Zn5CN2 (P2221), (001) surface / ML-r2SCAN / surface energy 0.84 J/m²